Q: What does ML-r2SCAN+rVV10 give for a-GeBON (26 at.% Ge, 12.8 at.% B, 41 at.% O and 20.2 at.% N) (remark: a learned potential made the glass)?
A: The density is 3.64 g/cm³.

Task: estimate the ML-r²SCAN result for a crystalline MoAlN2 electrode on a-HfSiO4 (remark: a learned potential made the glass; this method failed a lab check).
Answer: effective work function 3.87 eV

Task: estimate the ML-HSE06 + SOC result for the CdxMg1−xSe (x = 0.8125)–In0.0625Al0.9375As0.5625Sb0.4375 heterointerface, coherently strained to (001)-oriented InP (remark: this method failed a lab check).
Answer: electron barrier from the first layer into the second 0.93 eV

Q: What does ML-HSE give for the CeCa2O4 (100) surface in Pbam, no. 55 (from the bulk band edges)?
A: The ionization potential is 6.34 eV.

Q: What does ML-r2SCAN+U give for Cd2V3O8 in C2/m, no. 12 (remark: without LO-TO splitting)?
A: The top optical phonon is 739 cm⁻¹.

Q: What does ML-r²SCAN give for the Sc2SeO6 (103) surface in P4_2/mnm, no. 136 (from the bulk band edges)?
A: The ionization potential is 7.35 eV.

Q: What does ML-HSE give for a vacancy on the zirconium sublattice in ZrAgKTe3 in P2_1/m, no. 11 (remark: further charges may be stable)?
A: The transition level above valence band (+1/0) is 0.01 eV.

Task: estimate the ML-r²SCAN result for amorphous SiO2/HfO2 with an oxide layer of 75% Ta and 25% Te (remark: a learned potential made the glass; this method failed a lab check; the HfO2 is largely crystalline).
Answer: threshold shift -0.527 V